The numbers that follow are not calculations or measurements: all are machine-learned estimates of what the specified method would give. Some random noise has been added.

The entry for Ge (Fd-3m) containing an extra Co atom between lattice sites attached to the dopant-decorated vacancy GaV (remark: all defects neutral) records the ML-predicted HSE06 stepwise interstitial binding energy as 3.4 eV.
Going by ML-predicted HSE06, the binding energy (neutral pair relative to its separate neutral parts, positive if bound) for one In atom in place of a host Ge atom paired with the Cr interstitial at nearest-neighbour distance in SiGe, ordered as zinc blende (the real alloy is random) should be about 1.64 eV.
The ML-predicted r2SCAN+rVV10 value of the relaxed work of separation (impurity left on the energetically preferred surface) for B-ended Ta2B(001) (CuAl2 structure) covered first with 5.2 atoms/nm² of O and then with La(111) (remark: this method has passed no lab check, and failed one on pairs that react) is about 2.3 J/m2.
According to ML-predicted HSE06, the complex binding energy (sum of the two neutral formation energies minus that of the neutral pair) for substitutional Ba on the Ge site next to Ga on the Ge sublattice in Ge (Fd-3m) equals 0.7 eV.
Next is Sn(100) in contact with 4H-type SiC(11-20) across an interface containing O at a dose of 1.2e15 cm^-2 (remark: this method failed its lab check), where ML-predicted r2SCAN+rVV10 puts the relaxed separation work (lower of the values for leaving the impurity on the film or on the substrate) at 2.70 J/m2.
If you need the pairwise binding energy for the Cl-on-O substitution with a single S atom replacing O as its nearest neighbour in rutile SnO2 (remark: all defects neutral), ML-predicted HSE06 gives about 0.3 eV.
ML-predicted r2SCAN relaxed work of separation for an overlayer of Os(0001) on Nb2O5(111) (B-type pentoxide structure) with 0.38 ML of Cl at the buried interface (remark: not checked against measurements): about 0.1 J/m².
For a system consisting of a pair of adjacent defects in SiGe comprising one N atom in place of a host Si atom and Cr occupying one Si site, the ML-predicted HSE06 pairing energy (isolated neutral defects minus neutral pair, positive if bound) is 1.5 eV.
[ML-predicted HSE06] The neutral-state binding energy for a single B adatom adjacent to an extra vanadium atom on the monolayer in monolayer MoTe2 is 0.9 eV.
Within the ML-predicted r2SCAN approximation, the segregation energy per dopant atom for a substitutional Sn atom at the interface of NbGe2 (CrSi2 type) on Si(111) (remark: an idealized interface) takes the value -0.80 eV.
For the Al(111)-on-AlF3(01-12) (rhombohedral trifluoride structure) interface carrying F at 6.2 atoms per nm² (remark: not checked against measurements), the relaxed work of separation at the ML-predicted r2SCAN level of theory is about 1.2 J/m2.
ML-predicted HSE06 predicts the pair binding energy (neutral charge states, negative if unbound) for one F atom in place of a host O atom paired with an interstitial Fe atom at nearest-neighbour distance in β-Ga2O3 to be -0.46 eV.
Note that the ML-predicted HSE06 neutral complex binding energy for silicon containing a substitutional Sr atom and Ru on a host lattice site as nearest neighbours is 2.39 eV.
We consider Bi(0001) deposited over 9.1 atoms/nm² of Cl on NiSi(011) (MnP structure) (remark: this method has passed no lab check, and failed one on pairs that react), for which the ML-predicted r2SCAN+rVV10 relaxed work of separation (impurity left on the energetically preferred surface) is 0.52 J/m².
In the case of a layer of Mo(110) on a substrate of rock salt-type NbC(001) with 6.0 atoms of B per square nanometre sandwiched between them (remark: this method has passed no lab check, and failed one on pairs that react), the interfacial work of separation (both surfaces relaxed, impurity retained by the one that binds it more strongly) from ML-predicted r2SCAN+rVV10 is 3.8 J/m2.
